Q: What does ML-r2SCAN meta-GGA give for Ag2CdSe4Si [I-42m, #121]?
A: The clamped-ion permittivity ε∞ computed with the r2SCAN functional is 7.2.

Q: What does ML-r2SCAN with HSE06 band edges give for Si on Ta's site in Ba3Ta6Si4O26 [P-62m] (remark: further charges may be stable)?
A: The (−/0) CTL above the VBM is 1.6 eV.

Q: What does ML-r2SCAN+rVV10 with HSE06 band edges give for Sb on Ge's site in Cu2CdGeTe2Se2 [C2] (in the growth that favours it most) (remark: further charges may be stable)?
A: The midgap formation energy is 1.0 eV.

Q: What does ML-r2SCAN meta-GGA give for BiMn2O12U3 [P1, #1]?
A: The directionally averaged lattice thermal conductivity κl at 300 K for a monoisotopic composition (Peierls–Boltzmann equation, r2SCAN) is 2.3 W m⁻¹ K⁻¹.

Task: estimate the ML-r2SCAN+rVV10 result for amorphous B69Co31 oxide (remark: a learned potential made the glass).
Answer: material density 2.9 g/cm^3

Task: estimate the ML-r2SCAN+rVV10 result for hexagonal Ta4AlC3 (0001) on top of orthorhombic SrBi2Ta2O9 (110) (remark: this method failed a lab check).
Answer: work of interfacial separation 2.8 J/m2

Q: What does ML-HSE06 hybrid DFT give for the Cs2Mo2O7 (0 1 0) surface [Cc, #9] (from the bulk band edges)?
A: The VBM depth below vacuum is 7.5 eV.

Task: estimate the ML-r2SCAN+rVV10 result for FeNi8 [I4/mmm, #139].
Answer: ΔEf -0.1 eV atom⁻¹

Task: estimate the ML-r2SCAN+rVV10 result for AgLa3S7Sn [Pmma, #51].
Answer: ΔEf -1.7 eV atom⁻¹

Task: estimate the ML-r2SCAN meta-GGA result for NTi [Fm-3m, #225].
Answer: direction-averaged coefficient of linear thermal expansion (CLTE) at 300 K 7 10⁻⁶/K

Task: estimate the ML-r2SCAN with hybrid band edges result for the interface between a-Si0.7Sc0.3O1.85 and ML MoS2 (remark: a learned potential made the glass; this method failed a lab check).
Answer: CBO (Si0.7Sc0.3O1.85 relative to MoS2) 2.8 eV

Task: estimate the ML-r2SCAN meta-GGA result for NiS8Sn4 [R-3m, #166].
Answer: Drude plasma energy ħΩ_p 2.1 eV